Estimates for ideal, clean interfaces

MoP(0001) (P6̄m2) on a BeO(101̄0) (P6₃mc) substrate was studied in ML-predicted r2SCAN+rVV10 (remark: this method failed a lab check: work of separation), where its ideal work of separation (W_sep) equals 1.53 J/m^2. HoTl(110) (Pm3̄m) on a RbSmO₂(101̄4) (R3̄m) substrate was studied in ML-predicted r2SCAN+rVV10 (remark: this method failed a lab check: work of separation), where its ideal work of separation (W_sep) equals 1.1 J/m^2. Within ML-predicted r2SCAN+rVV10, ZrTe(101̄0) (P6̄m2) on a LaCuOS(101) (P4/nmm) substrate (remark: this method failed a lab check: work of separation) is found to have an ideal work of separation (W_sep) of 0.54 J/m^2. Cu₂SnTe₃(121) (Imm2) on a GeTe(112̄0) (R3m) substrate was studied in ML-predicted r2SCAN+rVV10 (remark: this method failed a lab check: work of separation), where its ideal work of separation (W_sep) equals 0.52 J/m^2. LaInO₃(100) (orthorhombic perovskite structure) covered by CuPd(110) was studied in ML-predicted r2SCAN+rVV10 (remark: this method failed a lab check: a work of adhesion's change between two substrates), where its separation work equals 1.49 J/m^2. Within ML-predicted r2SCAN+rVV10, I41md NbP(001) on Cmc21 Cs2Se3(110) (remark: this method failed a lab check: work of separation) is found to have an ideal work of separation (W_sep) of 1.82 J/m^2. IrO₂(101) (rutile structure) covered by Ta(110) was studied in ML-predicted r2SCAN+rVV10 (remark: this method has passed no lab check, and failed one on pairs that react), where its separation work equals 5.6 J/m^2. Within ML-predicted r2SCAN+rVV10, TmMg(100) (Pm3̄m) on a Cu₃Al(001) (Pmmn) substrate is found to have an ideal work of separation (W_sep) of 2.94 J/m^2. Zn(0001) (P6₃/mmc) on an AuSn(101̄1) (P6₃/mmc) substrate was studied in ML-predicted r2SCAN+rVV10, where its ideal work of separation (W_sep) equals 1.43 J/m^2. TbHg(110) (Pm3̄m) on a BaCO₃(101) (Pnma) substrate was studied in ML-predicted r2SCAN+rVV10 (remark: this method failed a lab check: work of separation), where its ideal work of separation (W_sep) equals 0.97 J/m^2. I4/mcm Hf2Ge(112) on Pnma SrCaSn(100) was studied in ML-predicted r2SCAN+rVV10 (remark: this method failed a lab check: work of separation), where its ideal work of separation (W_sep) equals 1.91 J/m^2. Within ML-predicted r2SCAN+rVV10, Ta₂Si(112) (I4/mcm) on a TaN(112̄0) (P6̄2m) substrate is found to have an ideal work of separation (W_sep) of 3.35 J/m^2.